These calculated values have been blurred a little, so none is exact

Calculations on Ru migration by the interstitial mechanism in HfO2 (Pca21) (polar orthorhombic, charge +2) with approximate HSE06 yield a migration barrier (along [0 0 1]) of 3.95 eV.